According to ML-HSE06 hybrid DFT, the (103) surface of Ba2Ca2Ag3P3 (F222, no. 22) (from the bulk band edges) has an E_vac − E_VBM of 3.1 eV. At the ML-HSE06 hybrid DFT level, the (101) surface of NaIn10Ga2CoS16 (C2/c, no. 15) (from the bulk band edges) shows an E_vac − E_VBM of 5.4 eV. At the ML-r2SCAN+rVV10 level, the (001) surface of Ba5CaSe6 (C2/m) (from the bulk band edges) shows an E_vac − E_VBM of 4.3 eV. According to ML-r2SCAN meta-GGA, the (130) surface of PtO2 (Pnnm) (from the bulk band edges) has an E_vac − E_VBM of 7.2 eV. At the ML-r2SCAN meta-GGA level, the (114) surface of SrSmAlO4 (I4mm, no. 107) (from the bulk band edges) (remark: 4f levels left out) shows an E_vac − E_VBM of 5.2 eV. At the ML-HSE06 hybrid DFT level, the (011) surface of SbTeS3 (P21/c, no. 14) (from the bulk band edges) shows an E_vac − E_VBM of 5.5 eV. According to ML-HSE06 hybrid DFT, the (311) surface of Sr2CuF6 (Cmce, no. 64) (from the bulk band edges) has an E_vac − E_VBM of 8.6 eV. At the ML-r2SCAN meta-GGA level, the (12-1) surface of LaAgOSe (P21/m) (from the bulk band edges) shows an E_vac − E_VBM of 4.8 eV. At the ML-HSE06 hybrid DFT level, the (112) surface of barium manganese fluoride (I41/a, no. 88) (from the bulk band edges) shows an E_vac − E_VBM of 6.9 eV. According to ML-r2SCAN meta-GGA, the (1-10) surface of C8H7IO2Ru (P-1) (from the bulk band edges) has an E_vac − E_VBM of 5.4 eV. At the ML-r2SCAN meta-GGA level, the (111) surface of Fr2RbScF6 (Fm-3m, no. 225) (from the bulk band edges) shows an E_vac − E_VBM of 6.1 eV. At the ML-r2SCAN+rVV10 level, the (31-1) surface of CaSb2F8 (C2/m, no. 12) (from the bulk band edges) shows an E_vac − E_VBM of 7.3 eV.